# Surrogate-model predictions (not first-principles results)

crystal & symmetry & case & theory & remark & result \\
\hline
amorphous La64Pb25Ta11 oxide & - & - & ML-r2SCAN+rVV10 & a learned potential made the glass & tensile modulus 62 GPa \\
AlSiTe & R-3m, #166 & - & ML-r2SCAN+rVV10 & - & conduction-band effective mass 0.6 m₀ \\
ML Bi$_{2}$Te$_{3}$ supported on 1T-TaSe$_{2}$ & - & - & ML-r2SCAN+rVV10 & - & unrelaxed separation energy per unit area 0.3 J/m² \\
dibarium germanate & Fd-3m, #227 & Ba–Ge antisite pair, charge: 0 & ML-r2SCAN+U & - & E$_{f}$ (close antisite pair) 5.2 eV \\
K4Rb4Hf5Ti5O24 & P-3m1 & - & ML-r2SCAN+U and HSE06 & - & static dielectric constant ε$_{0}$ 19 \\
Pt$_{11}$ZnSi$_{24}$ & P2/m, #10 & - & ML-r2SCAN meta-GGA & - & modulus of rigidity 54 GPa \\
amorphous Zn59In25Ta16 oxide & - & - & ML-r2SCAN+rVV10 & a learned potential made the glass & tensile modulus 98 GPa \\
terbium diantimonide & I-4m2, #119 & - & ML-r2SCAN meta-GGA & - & bulk resistivity at room temperature 32 μΩ cm \\
amorphous SiO$_{2}$/HfO$_{2}$ with a mixed-oxide dipole layer (50% Hg, 50% Mo) & - & - & ML-r2SCAN meta-GGA & a learned potential made the glass; this method failed a lab check; the HfO2 is largely crystalline & V$_{th}$ shift -0.66 V \\
amorphous S-Ge (21 at.% Ge, balance S) & - & - & an ML model of a learned potential & - & ρ$_{mass}$ 2.2 g/cm^3 \\
Sn4O3(AlO4)2 & P-1 & (110) surface, from the bulk band edges & ML-r2SCAN+U & - & E$_{vac}$ − E$_{VBM}$ 7.7 eV \\
CsVHAs$_{3}$O$_{10}$ & C2/c, #15 & - & ML-HSE06 hybrid DFT & - & high-frequency dielectric constant 3.0 \\
SrIn$_{3}$Ge$_{2}$WO$_{12}$ & P4mm, #99 & point defect V$_{Sr}$, in the growth that favours it most & ML-r2SCAN with HSE06 band edges & further charges may be stable & energy of defect formation with the Fermi level at the gap centre 1.7 eV \\
SrPd$_{2}$F$_{8}$ & C2/m, #12 & - & ML-r2SCAN meta-GGA & - & conduction-band effective mass 3 m₀ \\
C$_{13}$H$_{14}$ClBr & Pca2$_{1}$, #29 & - & ML-r2SCAN+rVV10 & - & hole mass 8 m₀ \\
CrVO2(ONa)2 & P21/c & - & ML-HSE06 hybrid DFT & - & estimated energy band gap 2.8 eV \\
elemental tin & I4$_{1}$/amd, #141 & dilute Si impurity & ML-r2SCAN meta-GGA & - & ΔH$_{sol}$ (elemental solute reference) 0.9 eV \\
RbNaOsO$_{4}$ & I-4, #82 & - & ML-r2SCAN meta-GGA & - & isotopically pure average lattice thermal conductivity at 300 K (r2SCAN, BTE) 0.8 W m⁻¹ K⁻¹ \\
amorphous Si$_{16.9}$Nb$_{12.8}$Ti$_{4}$O$_{51}$N$_{15.2}$ & - & - & ML-r2SCAN meta-GGA & a learned potential made the glass & form. energy -2.4 eV/atom \\
LaGaTe2 & I-4 & - & ML-r2SCAN meta-GGA & - & estimated energy band gap 0.8 eV \\
Pt on top of diamond(001) & - & - & ML-r2SCAN meta-GGA & - & energy per unit interface area 3.6 J/m² \\
LaSbO$_{2}$Se & Cmcm, #63 & lanthanum vacancy hopping, ion charge: 2, path: the easiest & ML-r2SCAN on a learned potential's paths & - & migration barrier E$_{m}$ 2.6 eV \\
PbSb$_{6}$O$_{12}$ & P-1, #2 & - & ML-r2SCAN meta-GGA & - & isotopically pure average lattice thermal conductivity at 300 K (r2SCAN, BTE) 1.1 W m⁻¹ K⁻¹ \\
TaPO5 & P-4m2 & - & ML-r2SCAN meta-GGA & - & conduction-band effective mass 1.1 m₀ \\